Properties predicted by machine learning

Crystal  Symmetry  System  Functional  Remark  Result
Ca-terminated CaZrO3(010) (orthorhombic perovskite structure)/NiAl(110) interface  -  -  ML-r2SCAN+rVV10  this method failed a lab check  W_sep 1.28 J/m²
AuGaSiO5  Pmma  -  ML-r2SCAN+rVV10  -  enthalpy of formation -1.80 eV per atom
O6 Si2 Th1  P2_1/c  -  ML-DFT-r2SCAN  -  valence-band hole effective mass 5.0 m_0
amorphous Sb-S-Te (33 at.% S and 29 at.% Te, balance Sb)  -  -  ML-r2SCAN+D3  a learned potential made the glass  estimated band gap Eg excluding band-tail states 1.28 eV
Ba1 Sb4  I4/mmm  -  ML-DFT-r2SCAN  -  shear modulus 11.6 GPa
Sn(100)–ML ZrNCl interface  -  -  ML-r2SCAN+rVV10 with HSE06 band edges  this method failed a lab check  n-type Schottky barrier height 0.19 eV
Cd1 Cu1 Ga1 Te3  Cm  -  ML-r2SCAN and r2SCAN+rVV10  -  ε∞ 10.5
Mg6 S8 Se4 Si3  Pnma  -  ML-r2SCAN+rVV10  -  direction-averaged phonon thermal conductivity of the isotopically pure crystal at room temperature from the Boltzmann transport equation with r2SCAN 2.49 W/mK
Ba3 O9 Pd2 Sc1  P-3m1  -  ML-DFT-r2SCAN  -  estimated VBM–CBM gap 0.00 eV
I1 S4 Sn1  Imm2  -  ML-r2SCAN+rVV10  -  free-carrier plasma frequency 2.27 eV
As1 P2 Sb1 Zr4  P-6m2  -  ML-DFT-r2SCAN  -  free-carrier plasma frequency 2.56 eV
Ag3 Ca1  Pmmn  -  ML-DFT-r2SCAN  -  enthalpy of formation -0.19 eV per atom
CuFe2O4 (copper ferrite)  I4/mmm  -  ML-r2SCAN+U and HSE06  -  total (electronic + ionic) dielectric constant 17.3
Be1 Li1 P1  P4/nmm  Mg_i, in the growth that favours it most  ML-r2SCAN with HSE06 band edges  further charges may be stable  formation energy for EF in the middle of the band gap 2.96 eV
NiAsS (2L)  -  -  ML-r2SCAN+rVV10  this method failed a lab check  work of separation W_sep 0.495 J/m²
a-SiO2/(Pa,Mg)Ox/a-HfO2 (Pa:Mg = 75:25 in the interlayer)  -  -  ML-DFT-r2SCAN  a learned potential made the glass; this method failed a lab check; the HfO2 is largely crystalline  threshold-voltage change (ΔVTH) -0.195 V
Pd3B(010) deposited on cubic ZnS(110)  -  -  ML-r2SCAN+rVV10 with HSE06 band edges  this method failed a lab check  n-type Schottky barrier height 1.66 eV
Pd1 Sn4  P4/nbm  (110)-oriented surface  ML-r2SCAN+rVV10  -  electron work function 4.30 eV
crystalline Ca3AlC4/a-HfO2  -  -  ML-DFT-r2SCAN  a learned potential made the glass; this method failed a lab check  effective gate work function φm,eff 3.34 eV
K2RbF3  I-4m2  -  ML-DFT-r2SCAN  -  shear modulus 14.3 GPa
Zr2AsS2 (2L)  -  -  ML-r2SCAN+rVV10  this method failed a lab check  work of separation W_sep 0.330 J/m²
Au1 Ir2 Si2  I4/mmm  Ir and Si on each other's sites, charge: 0  ML-DFT-r2SCAN  -  energy required to interchange two atoms on nearby lattice sites 3.52 eV
Rh9 V2 Zn1  P4/mmm  -  ML-DFT-r2SCAN  -  estimated VBM–CBM gap 0.00 eV
Ba1 Bi14 Na7 O43 V7  P2  -  ML-r2SCAN+U  -  estimated VBM–CBM gap 2.92 eV
Cu11 Pd2 Zn7  P4/mmm  -  ML-DFT-r2SCAN  -  Drude plasma frequency calculated with r2SCAN 7.30 eV
Be4SnGe3As8  P3  Cu on Be's site  ML-DFT-HSE06  further charges may be stable  (+/0) level relative to the valence band maximum 0.01 eV
MgIn2Si6As3Pd9  Cmmm  -  ML-r2SCAN+rVV10  -  enthalpy of formation -0.44 eV per atom
Al2 In1 S6 Y1  C2/c  -  ML-DFT-r2SCAN  -  estimated VBM–CBM gap 1.91 eV
PbS2  Pa-3  (210) surface  ML-r2SCAN+rVV10  -  surface energy per unit area 0.36 J/m²
C12H8N2O6S  Pmn2_1  S vacancy diffusion, ion charge: 3, path: the easiest  ML-r2SCAN on a learned potential's paths  -  migration energy ΔEm 1.86 eV
BeO(10-10) covered by NaBr(100)  -  -  ML-r2SCAN+rVV10 with HSE06 band edges  -  valence-band offset (NaBr minus BeO) 1.37 eV
B1 Co2 P1 Se6  P2  (100)-oriented surface  ML-r2SCAN+rVV10  -  surface energy per unit area 0.33 J/m²